Learned estimates of DFT results for real and hypothetical materials

Q: What does ML-DFT (r2SCAN) give for SnPd$_{2}$La$_{2}$ (Cm)?
A: The unscreened plasma frequency is 1.43 eV.

Q: What does ML-r2SCAN+rVV10 give for CdBaTe$_{2}$(001) surface (Pnma) (from the bulk band edges)?
A: The ionization potential (IP) is 5.39 eV.